Neural-network predictions:

With ML-DFT-r2SCAN, we obtain for Mg$_4$P$_6$N$_{12}$Te (P6$_3$mc) an electron effective mass of 0.53 m0.
With ML-DFT-r2SCAN, we obtain for Al$_2$GeSe$_4$ (Cccm) an electron effective mass of 0.53 m0.